| Crystal | Symmetry | System | Method | Remark | Result |
|---|---|---|---|---|---|
| Pb (001) on top of CaF<sub>2</sub> (110) | - | - | ML-r2SCAN+rVV10 | this method failed a lab check | work of separation W<sub>sep</sub> 0.30 J/m2 |
| Pb (111) on top of Al-terminated LiAlO<sub>2</sub> (101) | - | - | ML-r2SCAN+rVV10 with HSE06 band edges | - | n-type Schottky barrier 2.91 eV |
| hexagonal ZnO (10-10)/spinel ZnAl<sub>2</sub>S<sub>4</sub> (100) junction | - | - | ML-r2SCAN+rVV10 | this method failed a lab check | work of separation W<sub>sep</sub> 1.28 J/m2 |
| AlAsP (P content 18.75%)/AlAs heterojunction, coherently strained to (110)-oriented GaAs | - | - | ML-HSE06 + spin-orbit coupling | this method failed a lab check | conduction band step from AlAs<sub>0.8125</sub>P<sub>0.1875</sub> to AlAs 0.05 eV |
| LaAlO<sub>3</sub>/Ca<sub>0.5</sub>Pb<sub>0.5</sub>SnO<sub>3</sub> heterojunction, coherently strained to (001)-oriented AgSbO<sub>3</sub> | - | - | an ML model of a dielectric-dependent hybrid + spin-orbit coupling | this method failed a lab check | valence band step from Ca<sub>0.5</sub>Pb<sub>0.5</sub>SnO<sub>3</sub> to LaAlO<sub>3</sub> -0.78 eV |
| Y<sub>2</sub>ZnPt<sub>2</sub> | Immm | - | ML-DFT-r2SCAN | - | shear modulus G 37.0 GPa |
| BeGeMoO6(110) surface | P4_2nm | - | an ML model of the study of adsorption in HSE06+D4 (starting from r2SCAN's structures) | - | energy of adsorption of OH from the D4-corrected HSE06 hybrid functional 1.43 eV |
| a-SiO<sub>2</sub>/Ge<sub>7</sub>Sn gate stack | - | - | ML-r2SCAN with hybrid band edges | a learned potential made the glass; this method failed a lab check | CBO (SiO<sub>2</sub> minus Ge<sub>7</sub>Sn) 4.55 eV |
| La<sub>3</sub>TiB<sub>7</sub> | Cmcm | - | ML-DFT-r2SCAN | - | E<sub>f</sub> -0.50 eV per atom |
| Co<sub>5</sub>Cu<sub>2</sub>N<sub>4</sub> | P4/ncc | - | ML-DFT-r2SCAN | - | predicted band-gap energy 0.00 eV |
| RbTlZrSe3 | P21/m | (101) surface, from the bulk band edges | ML-r2SCAN+rVV10 | - | ionization potential 4.02 eV |
| a-Ge<sub>0.34</sub>Sb<sub>0.29</sub>Te<sub>0.37</sub> | - | - | ML-r2SCAN with HSE06's shift | a learned potential made the glass; this method failed a lab check | predicted Tauc gap energy E<sub>T</sub> 0.32 eV |
| Bi<sub>2</sub>TeS<sub>2</sub> | P321 | Te<sub>i</sub> | ML-DFT-HSE06 | further charges may be stable | (+/0) charge transition level above the VBM 0.87 eV |
| amorphous Sr59Se41 oxynitride with 33% N | - | - | ML-DFT-r2SCAN | a learned potential made the glass | formation energy per atom (ΔE<sub>f</sub>) -1.96 eV per atom |
| amorphous Sn30Zn7Sb15Se48 | - | - | ML-r2SCAN+rVV10 | a learned potential made the glass | density 5.44 g/cc |
| SrMnAs<sub>2</sub> | P4/nmm | - | ML-DFT-r2SCAN | - | room-temperature resistivity 41.8 micro-ohm cm |
| rhombohedral GeSb<sub>2</sub>Te<sub>4</sub> (0001) on top of tetragonal PbF<sub>4</sub> (001) | - | - | ML-r2SCAN+rVV10 with HSE06 band edges | - | valence band step from PbF<sub>4</sub> to GeSb<sub>2</sub>Te<sub>4</sub> 3.78 eV |
| a-Sr<sub>0.46</sub>Zr<sub>0.28</sub>Si<sub>0.2</sub>Ta<sub>0.06</sub>O<sub>1.57</sub> | - | - | ML-DFT-r2SCAN | a learned potential made the glass | static k value 13.5 |
| RbLiSn<sub>2</sub>O<sub>3</sub> | R-3m | (0001) surface | ML-DFT-r2SCAN | - | ionization potential 2.81 eV |
| stack with a mixed oxide of titanium (75%) and gadolinium (25%) between amorphous SiO<sub>2</sub> and amorphous HfO<sub>2</sub> | - | - | ML-DFT-r2SCAN | a learned potential made the glass; this method failed a lab check; the HfO2 is largely crystalline | threshold-voltage change (ΔV<sub>TH</sub>) -0.142 V |
| Sr (111) on top of Mg-terminated KMgF<sub>3</sub> (001) | - | - | ML-r2SCAN+rVV10 with HSE06 band edges | - | n-type Schottky barrier 2.00 eV |
| Ac2IrBr | R-3m | - | ML-DFT-r2SCAN | - | ω<sub>p</sub> 2.09 eV |
| C12H10N2O4S | P-1 | S and H on each other's sites, charge: 0 | ML-DFT-r2SCAN | - | swap energy ΔE<sub>swap</sub> for two nearby atoms 1.34 eV |
| Ni<sub>6</sub>Pd<sub>8</sub>In | P-3 | - | ML-DFT-r2SCAN | - | predicted band-gap energy 0.00 eV |
| ordered Ba<sub>0.5</sub>Ca<sub>0.5</sub>NaH<sub>6</sub>N<sub>3</sub> | P2<sub>1</sub>/m | - | ML-DFT-r2SCAN | - | electron band mass 0.50 m0 |
| MgEr contact to GaAs (001) | - | - | ML-r2SCAN with HSE06 band edges | this method failed a lab check; 4f levels left out | n-type Schottky barrier 0.27 eV |
| Sc<sub>11</sub>Co<sub>3</sub>RhAu<sub>7</sub> | Pmm2 | - | ML-DFT-r2SCAN | - | ω<sub>p</sub> 2.85 eV |
| BaSr<sub>3</sub>Ge<sub>4</sub>O<sub>11</sub> | C2 | - | ML-DFT-r2SCAN | - | electron band mass 0.80 m0 |
| layered perovskite Ca<sub>3</sub>Ti<sub>2</sub>O<sub>7</sub> | - | Ba<sub>O</sub> | an ML model of the study of a defect (r2SCAN, against HSE06's band edges) | further charges may be stable | ΔE<sub>f</sub> of the defect at midgap under optimal growth conditions for its formation 1.24 eV |
| B2 VTc (100)/orthorhombic RbO (013) junction, coincidence cell 3 | - | - | ML-r2SCAN+rVV10 | this method failed a lab check | work of separation W<sub>sep</sub> 0.94 J/m2 |
| largely disordered Hf<sub>3</sub>Cr/a-Al<sub>2</sub>O<sub>3</sub>, with 2 interfacial O atoms per nm² | - | - | ML-DFT-r2SCAN | a learned potential made the glass | unrelaxed W<sub>sep</sub> 3.70 J/m2 |
| a-Nb<sub>0.44</sub>Ta<sub>0.29</sub>Ti<sub>0.27</sub>O<sub>2.37</sub> | - | - | ML-r2SCAN+rVV10 | a learned potential made the glass | formation energy per atom (E<sub>form</sub>) -3.01 eV per atom |